Estimated by a model fitted to DFT

* wurtzite zinc oxide, F(i) diffusion, q = +1: surrogate DFT (r2SCAN) migration barrier 1.51 eV
* bixbyite indium(III) oxide, v(In)-mediated Re(In) diffusion, q = +1: surrogate DFT (r2SCAN) migration barrier 3.35 eV